# Surrogate-model predictions for known or invented materials (not calculations)

[ML-r2SCAN+rVV10] Ba2Sb in No. 139: mean vibrational frequency = 71.2 cm^-1
[ML-r2SCAN+rVV10] Ca2InSb in Fm-3m: mean vibrational frequency = 112 cm^-1
[ML-r2SCAN+U] V2Ac2O7 in No. 227: mean vibrational frequency = 302 cm^-1
[ML-DFT-r2SCAN] Zr3Mg2O8 in No. 12: mean vibrational frequency = 362 cm^-1
[ML-DFT-r2SCAN] Ti11Ba2O24 in No. 156: mean vibrational frequency = 375 cm^-1
[ML-r2SCAN+rVV10] Cs3AsSe2 in No. 40: mean vibrational frequency = 84 cm^-1
[ML-DFT-r2SCAN] Li2Si2O5 in Pbcn: mean vibrational frequency = 519 cm^-1
[ML-r2SCAN+U] TeVF6 in No. 225: mean vibrational frequency = 242 cm^-1
[ML-r2SCAN+rVV10] YCuTeO5H in No. 11: mean vibrational frequency = 500 cm^-1
[ML-DFT-r2SCAN] La2Ba2GeO7 in P-421m: mean vibrational frequency = 272 cm^-1
[ML-r2SCAN+rVV10] VTeHf in No. 164: mean vibrational frequency = 150 cm^-1
[ML-DFT-r2SCAN] ZrRaO3 in No. 140: mean vibrational frequency = 273 cm^-1
[ML-DFT-r2SCAN] Ga6SbAs2P3 in P-1: mean vibrational frequency = 203 cm^-1
[ML-DFT-r2SCAN] LiRb2AsO4 in No. 36: mean vibrational frequency = 322 cm^-1
[ML-r2SCAN+rVV10] Sc3PSe3 in P21/m: mean vibrational frequency = 188 cm^-1
[ML-DFT-r2SCAN] VTaSrO2 in No. 99: mean vibrational frequency = 272 cm^-1
[ML-DFT-r2SCAN] CoGaMn3Se8 in No. 160: mean vibrational frequency = 153 cm^-1
[ML-DFT-r2SCAN] Si4B4O7N4H2 in No. 6: mean vibrational frequency = 763 cm^-1
[ML-r2SCAN+U] CrNb4Mn6O20 in No. 9: mean vibrational frequency = 363 cm^-1
[ML-DFT-r2SCAN] Sr2B2O5 in No. 19: mean vibrational frequency = 497 cm^-1
[ML-r2SCAN+rVV10] O14H16N14Zn in No. 12: mean vibrational frequency = 962 cm^-1
[ML-DFT-r2SCAN] MgNa2GeO4 in No. 7: mean vibrational frequency = 358 cm^-1
[ML-r2SCAN+rVV10] BiHgZrMgSeI5 in No. 8: mean vibrational frequency = 98 cm^-1
[ML-r2SCAN+rVV10] Zn2Sn2AsP3 in C2: mean vibrational frequency = 205 cm^-1